Estimates from a network trained on simulations for materials that may not exist

When Tl₃SiAg₅Te₃O₁₂ in Iba2 is calculated with ML-r2SCAN with spin–orbit coupling, the magnitude of the conduction-band spin splitting is 3.2 meV.
We ran ML-r2SCAN with spin–orbit coupling on K₂ClF in P4/nmm and found that its magnitude of the conduction-band spin splitting is 0.0 meV.
We ran ML-r2SCAN with spin–orbit coupling on KNiAlH₆ in Pnnm and found that its magnitude of the conduction-band spin splitting is 0.0 meV.
We ran ML-r2SCAN with spin–orbit coupling on Cd4Be3Si3O12Se in P-43n and found that its magnitude of the conduction-band spin splitting is 0.0 meV.
When La(HfN₂)Cl in P2₁/m is calculated with ML-r2SCAN with spin–orbit coupling, the magnitude of the conduction-band spin splitting is 0.0 meV.
We ran ML-r2SCAN with spin–orbit coupling on SrCuPdF₆ in P312 and found that its magnitude of the conduction-band spin splitting is 1.0 meV.
We ran ML-r2SCAN with spin–orbit coupling on Li₂Y₂ZrS₆ in C2/m and found that its magnitude of the conduction-band spin splitting is 0.0 meV.
We ran ML-r2SCAN with spin–orbit coupling on NaAu₂PS₄ in I222 and found that its magnitude of the conduction-band spin splitting is 14.2 meV.
We ran ML-r2SCAN with spin–orbit coupling on Pb₂AgInTe₅ in Cmc2₁ and found that its magnitude of the conduction-band spin splitting is 64.5 meV.
When AlH₃₈C₁₁Br₅N₄ in P2₁/m is calculated with ML-r2SCAN with spin–orbit coupling, the magnitude of the conduction-band spin splitting is 0.0 meV.
When K₂Rb₆As₃PS₁₄ in Cc is calculated with ML-r2SCAN with spin–orbit coupling, the magnitude of the conduction-band spin splitting is 0.1 meV.
When Li₄(OH)₃F in P2₁/m is calculated with ML-r2SCAN with spin–orbit coupling, the magnitude of the conduction-band spin splitting is 0.0 meV.
When Cs₂ScTiO₃N in P2₁/m is calculated with ML-r2SCAN with spin–orbit coupling, the magnitude of the conduction-band spin splitting is 0.0 meV.
We ran ML-r2SCAN with spin–orbit coupling on AgGa₅S₈ in P4̄2m and found that its magnitude of the conduction-band spin splitting is 0.0 meV.
We ran ML-r2SCAN with spin–orbit coupling on B₁₄H₁₄N₄O₂ in P2₁/c and found that its magnitude of the conduction-band spin splitting is 0.0 meV.
When Se₂P₃ in P2₁/c is calculated with ML-r2SCAN with spin–orbit coupling, the magnitude of the conduction-band spin splitting is 0.0 meV.
We ran ML-r2SCAN with spin–orbit coupling on RbSeH in P2₁/m and found that its magnitude of the conduction-band spin splitting is 0.0 meV.
When Cs₂Ag₂ThSe₄ in C2/m is calculated with ML-r2SCAN with spin–orbit coupling, the magnitude of the conduction-band spin splitting is 0.0 meV.
We ran ML-r2SCAN with spin–orbit coupling on Nb₃SeI₄Br₃ in P3m1 and found that its magnitude of the conduction-band spin splitting is 1.1 meV.
We ran ML-r2SCAN with spin–orbit coupling on C₂₄H₃₆F₃PO₂ in P1 and found that its magnitude of the conduction-band spin splitting is 0.0 meV.
We ran ML-r2SCAN with spin–orbit coupling on NiGe₃P₄ in I4̄2m and found that its magnitude of the conduction-band spin splitting is 0.1 meV.
We ran ML-r2SCAN with spin–orbit coupling on K₂CeI₂F₄ in C2/m and found that its magnitude of the conduction-band spin splitting is 0.0 meV.
We ran ML-r2SCAN with spin–orbit coupling on C6H7ClBrNO4 in P-1 and found that its magnitude of the conduction-band spin splitting is 0.0 meV.
We ran ML-r2SCAN with spin–orbit coupling on Ba₃H₅Br in Cmcm and found that its magnitude of the conduction-band spin splitting is 0.0 meV.
We ran ML-r2SCAN with spin–orbit coupling on Cs₂NaBiI₃Br₃ in Fm3̄m and found that its magnitude of the conduction-band spin splitting is 0.0 meV.
We ran ML-r2SCAN with spin–orbit coupling on Tl2Mg2O3 in P21/c and found that its magnitude of the conduction-band spin splitting is 0.0 meV.
When ordered Ba₀.₅Ca₀.₅Se in P4/nmm is calculated with ML-r2SCAN with spin–orbit coupling, the magnitude of the conduction-band spin splitting is 0.0 meV.
We ran ML-r2SCAN with spin–orbit coupling on PS in Cmc2₁ and found that its magnitude of the conduction-band spin splitting is 0.8 meV.
We ran ML-r2SCAN with spin–orbit coupling on In₂Ge₂S₃ in R3m and found that its magnitude of the conduction-band spin splitting is 3.9 meV.
We ran ML-r2SCAN with spin–orbit coupling on Cs₂Y₃Zr₃As₂F₂₇ in Cm and found that its magnitude of the conduction-band spin splitting is 0.6 meV.
We ran ML-r2SCAN with spin–orbit coupling on PtCOF₂ in P4₂/m and found that its magnitude of the conduction-band spin splitting is 0.0 meV.
We ran ML-r2SCAN with spin–orbit coupling on Sr₇NiSn₈O₂₄ in P4mm and found that its magnitude of the conduction-band spin splitting is 0.0 meV.